Machine-learning estimates, not calculations

Q: What does ML-estimated r2SCAN+rVV10 give for Fm-3m Ir(100) on Pm-3m YbIn(111)?
A: The separation work is 3.8 J/m².

Q: What does ML-estimated r2SCAN+rVV10 give for Ag(001) on HfSi2(101) (C49 structure) (remark: this method has passed no lab check, and failed one on pairs that react)?
A: The ideal work of separation (W_sep) is 1.97 J/m².